compound	symmetry	system	theory	remark	result
Ca(BF4)3	P63/m	-	ML-DFT-r2SCAN	-	shear modulus 10.1 GPa
a-Ga–Si–P–Te (18 at.% Ga, 5 at.% Si, 15 at.% P and 62 at.% Te)	-	-	ML-r2SCAN with HSE06's shift	a learned potential made the glass; this method failed a lab check	predicted optical band gap (Tauc) 0.74 eV
a-Si–As–Te (13 at.% Si, 20 at.% As and 67 at.% Te)	-	-	an ML model of a learned potential	-	density (d) 5.04 g cm⁻³
Au	Fm-3m	dilute Se solute	ML-DFT-r2SCAN	-	impurity solution energy relative to its pure element 1.04 eV
In3RhYb3	#12	-	ML-DFT-r2SCAN	-	incompressibility 56 GPa
interface of AgNbO3 with KTa0.25Sb0.75O3 grown on KTaO3(001)	-	-	an ML model of a dielectric-dependent hybrid with spin–orbit coupling	this method failed a lab check	conduction band offset of KTa0.25Sb0.75O3 with respect to AgNbO3 -0.40 eV
Ge3H11N6O3PS2	P-1	-	ML-r2SCAN+rVV10	-	effective mass of electrons 1.33 m₀
Fm-3m KI(110) on P63/mmc AgCoO2(0001)	-	-	ML-r2SCAN+rVV10 with HSE06 band edges	-	valence band offset of KI with respect to AgCoO2 -1.59 eV
Li5Lu2V3Cu4Ag6O20	P21/c	-	ML-DFT-r2SCAN	without LO-TO splitting	highest Γ-point phonon frequency 851 cm-1
Al2Au2Y	#139	-	ML-DFT-r2SCAN	-	intraband plasma frequency 6.12 eV
TaTiCS2 (1 0 0) surface	#62	-	ML-DFT-r2SCAN	-	energy of hydrogen adsorption with the regularized-restored SCAN (r²SCAN) functional 0.30 eV
amorphous Al42Ta21Hf18Y19 oxide	-	-	ML-r2SCAN+rVV10	a learned potential made the glass	E 130 GPa
Zn3MgSe4	#121	Al_Zn	ML-DFT-HSE06	further charges may be stable	donor level (+/0) above E_v 2.69 eV
CaHF3	#163	-	ML-DFT-HSE06	-	ion-clamped dielectric constant 1.95
TlI(010)/Ba3P14(011)	-	-	ML-r2SCAN+rVV10	this method failed a lab check	W_sep 0.27 J/m²
Mg6AsPN2	#155	-	ML-r2SCAN+rVV10	-	m_h* 0.74 m₀